Estimates for ideal, clean interfaces

- P63/mmc Ti(0001) on P4/mbm Hf3Si2(100): ML-predicted r²SCAN+rVV10 work of separation 4.21 J/m²
- TaO2(110) on top of CuAu3(111): ML-predicted r²SCAN+rVV10 work of separation 1.2 J/m²
- TbN(100) on top of CaIn2P2(0001): ML-predicted r²SCAN+rVV10 work of separation 1.11 J/m²
- Fm-3m La(111) on Pmn21 AgCu2PS4(010): ML-predicted r²SCAN+rVV10 (remark: this method failed a lab check: work of separation) work of separation 3.13 J/m²
- CaZn2P2(0001) on top of CuBr(111)A: ML-predicted r²SCAN+rVV10 work of separation 0.9 J/m²
- HfC(100) on top of Sc4C3(100): ML-predicted r²SCAN+rVV10 (remark: this method failed a lab check: work of separation) work of separation 2.33 J/m²
- Ti6O(0001) on top of Ti2GaN(0001): ML-predicted r²SCAN+rVV10 work of separation 4.76 J/m²
- Co2FeSi(110) on top of NaInSe2(10-14): ML-predicted r²SCAN+rVV10 (remark: this method failed a lab check: work of separation) work of separation 1.22 J/m²
- Fm-3m TbTe(100) on P4/nmm TaMoN(001): ML-predicted r²SCAN+rVV10 work of separation 1.15 J/m²
- C2/m Nb6C5(11-1) on P63/mmc Ho(10-11): ML-predicted r²SCAN+rVV10 work of separation 3.6 J/m²
- Al(111) on Mo-ended Mo3Si(001) (A15 structure): ML-predicted r²SCAN+rVV10 (remark: this method has passed no lab check, and failed one on pairs that react) work of separation 3.39 J/m²
- Fm-3m TbAs(100) on I4/mmm In(101): ML-predicted r²SCAN+rVV10 work of separation 0.85 J/m²
- Ti2O(01-11) on top of Al(111): ML-predicted r²SCAN+rVV10 work of separation 2.52 J/m²
- AlInN2(100) [wurtzite (11-20)] on top of SrTiO3(110): ML-predicted r²SCAN+rVV10 work of separation 2.12 J/m²
- P63/mmc Cd(0001) on Cmcm HfTe5(010): ML-predicted r²SCAN+rVV10 work of separation 0.37 J/m²
- TaMoN(001) on top of ZrSi2(021): ML-predicted r²SCAN+rVV10 work of separation 1.59 J/m²
- Pt5Se4(001) on top of TiH2(101): ML-predicted r²SCAN+rVV10 work of separation 1.59 J/m²
- Sr4As2O(001) on top of RuSi(100): ML-predicted r²SCAN+rVV10 work of separation 2.05 J/m²
- HgIn(01-12) on top of Ba2BiSbO6(11-20): ML-predicted r²SCAN+rVV10 (remark: this method failed a lab check: work of separation) work of separation 0.92 J/m²
- P4/mbm Nb3Si2(100) on P63/mmc Tc(10-10): ML-predicted r²SCAN+rVV10 work of separation 4.57 J/m²
- P21/m V2O5(001) on Cc Ga2S3(010): ML-predicted r²SCAN+rVV10 work of separation 0.45 J/m²
- LaMg3(111) on top of Er(0001): ML-predicted r²SCAN+rVV10 work of separation 2.01 J/m²
- Pnnm PtO2(100) on F-43m LuNiSb(110): ML-predicted r²SCAN+rVV10 work of separation 4.14 J/m²
- HfC(100) on top of Ba3P14(010): ML-predicted r²SCAN+rVV10 (remark: this method failed a lab check: work of separation) work of separation 0.82 J/m²
- Cu3Al(100) on top of β-Co(100): ML-predicted r²SCAN+rVV10 work of separation 3.66 J/m²
- Pm-3m Ti3AlC(100) on R-3 CaPtF6(11-20): ML-predicted r²SCAN+rVV10 (remark: this method failed a lab check: work of separation) work of separation 3.79 J/m²
- CaMg2Sb2(0001) on top of Na2Se(111): ML-predicted r²SCAN+rVV10 work of separation 0.86 J/m²
- SrGeTeO6(11-20) on top of LiF(100): ML-predicted r²SCAN+rVV10 work of separation 0.64 J/m²
- SrNb6O16(010) on top of LiBr(100): ML-predicted r²SCAN+rVV10 work of separation 0.54 J/m²
- Pm-3m HoTl(110) on Ima2 Ca2Ga2O5(010): ML-predicted r²SCAN+rVV10 (remark: this method failed a lab check: work of separation) work of separation 2.53 J/m²
- HfMo2(100) on top of Y2BiO2(001): ML-predicted r²SCAN+rVV10 work of separation 3.47 J/m²
- SrSb2O6(10-12) on top of SrTe(100): ML-predicted r²SCAN+rVV10 work of separation 0.8 J/m²